Properties predicted by machine learning for materials that may not exist (not calculations):

ML-r²SCAN+rVV10 run on RuAl(110) on Ti-ended PbTiO3(100) (tetragonal perovskite structure) (remark: this method failed a lab check) finished: work of separation = 1.73 J/m²
ML-HSE06 run on RaLaAlO4 (P3m1) finished: predicted band gap = 5.23 eV
ML-r²SCAN+rVV10 run on Pb2As2O7 (C2), (021) surface finished: ionization potential = 6.36 eV
ML-r²SCAN+rVV10 with HSE06 band edges run on tetragonal MgTa2O6 (101)/cubic NbFeSb (110) interface finished: valence offset (film less substrate) = -3.23 eV
ML-r2SCAN run on Al2B8Zr5 (P-6m2) finished: shear modulus = 150 GPa
ML-r²SCAN+rVV10 run on La10Ni2Se10S7 (I4/mmm), neutral S vacancy, S-rich finished: defect formation energy = 3.36 eV
ML-r²SCAN+U run on Cu4FeO6Ti (P1) finished: energy of formation = -1.48 eV per atom
ML-HSE06 run on AgAlMg2S4 (I-42m), (001) facet, from the bulk band edges finished: ionization potential = 7.90 eV
ML-HSE06 run on GdO4Ta (P21/c) finished: electronic permittivity = 4.42
ML-r²SCAN+rVV10 run on monoclinic InNbO4 (110) on tetragonal MgF2 (100) (remark: this method failed a lab check) finished: work of separation = 0.92 J/m²
ML-r²SCAN with HSE06's shift run on amorphous TaBiNbAlOx (Ta:Bi:Nb:Al = 54:27:12:7) (remark: a learned potential made the glass; this method failed a lab check) finished: predicted Tauc gap = 4.22 eV
ML-r²SCAN+rVV10 run on amorphous SnAlInOx (Sn:Al:In = 53:29:18) (remark: a learned potential made the glass) finished: Young's modulus = 135 GPa
ML-r2SCAN run on Ag6F2S (P-31m) finished: plasma frequency = 2.24 eV
ML-r²SCAN+rVV10 run on amorphous Hf46Al32Si22 oxynitride with 22% N (remark: a learned potential made the glass) finished: formation energy = -2.93 eV/atom
ML-HSE06 run on Al2Ba3Bi2O3 (R32) finished: predicted band gap = 1.92 eV
ML-r²SCAN+rVV10 with HSE06 band edges run on tetragonal Cu2ZnSiTe4 (110)/cubic NaF (100) interface finished: valence offset (film less substrate) = 4.46 eV
ML-r2SCAN run on NaLa5S8 (C2/m), (100) surface finished: surface energy = 0.52 J/m²
ML-HSE06 run on O5Ta2 (C2), (20-1) facet, from the bulk band edges finished: ionization potential = 8.87 eV
ML-r2SCAN run on Cs2MoO3S (C2/m), (100) facet, from the bulk band edges finished: ionization potential = 4.69 eV
ML-r²SCAN with hybrid band edges run on amorphous Sn0.6Zr0.4O2/GaN gate stack (remark: a learned potential made the glass; this method failed a lab check) finished: electron barrier = -0.27 eV
ML-r²SCAN+rVV10 run on CH5O3P (P21/c) finished: mean electron mass = 0.73 electron masses
ML-HSE06+SOC run on Al0.375Ga0.625As0.625P0.375/Al0.5Ga0.5As heterojunction, (001) orientation, at the in-plane lattice constant of GaAs (remark: this method failed a lab check) finished: hole barrier from the first layer into the second = -0.04 eV
ML-PBEsol+SOC run on Rh3Y (Pm-3m) finished: resistivity at 300 K = 17.0 μΩ cm
ML-r²SCAN+U and HSE06 run on BeInLaO6Pt (Pc) finished: static permittivity = 15.5
ML-r²SCAN+rVV10 run on Pd (001)/GaN (10−10) interface (remark: this method failed a lab check) finished: work of separation = 2.45 J/m²
ML-r²SCAN+rVV10 run on Zr3Sn4P3S6 (P63/mmc) finished: predicted band gap = 0.00 eV
ML-r2SCAN run on FeLiNbSi (F-43m) finished: shear modulus = 112 GPa
ML-r2SCAN run on Cs3Ge3Mg5Se11 (P1) finished: hole mass = 5.9 m_e
ML-r²SCAN+rVV10 with HSE06 band edges run on Ga(010) on ZnTiO3(0001) (ilmenite structure) finished: electron barrier = 1.57 eV
ML-r2SCAN run on AlNbPt (Cmcm), (100) facet finished: work function = 4.51 eV
ML-r²SCAN+rVV10 with HSE06 band edges run on ML PbI2 contacted by TiN (100) (remark: this method failed a lab check) finished: electron barrier = -0.59 eV
ML-r2SCAN run on amorphous Ge–Te–Se (15 at.% Ge, 15 at.% Te and 70 at.% Se) (remark: a learned potential made the glass) finished: static dielectric constant = 10.9